- CaH6O16P4Sr2 in P2_1/c: ML-r2SCAN electron effective mass m* 0.51 m₀
- Sr2Zr7O16 in R-3: ML-HSE06 with spin-orbit coupling where it matters, over all directions electron effective mass m* 3.0 m₀
- Co2MgNa3O6 in Cc: ML-r2SCAN+U electron effective mass m* 9.3 m₀
- (C2H6)Br2·2H2O in P2_1/c: ML-r2SCAN+rVV10 electron effective mass m* 0.68 m₀
- C14H14As8NiO2 in P-1: ML-r2SCAN+rVV10 electron effective mass m* 3.3 m₀
- AlIn2Sb4Sc in R3: ML-r2SCAN electron effective mass m* 0.60 m₀
- LaSe2Tl in P6_3/mmc: ML-r2SCAN+rVV10 electron effective mass m* 1.21 m₀
- Rb2K2CdP2 in Cmc21: ML-r2SCAN+rVV10 electron effective mass m* 0.254 m₀
- CaN3Rb3Ti in R-3: ML-r2SCAN electron effective mass m* 0.53 m₀
- Be35O36Pd in Cm: ML-r2SCAN electron effective mass m* 17.8 m₀
- Ca2F10MgRb4 in P-1: ML-r2SCAN electron effective mass m* 0.54 m₀
- AcF5Sr in C2/c: ML-r2SCAN electron effective mass m* 0.57 m₀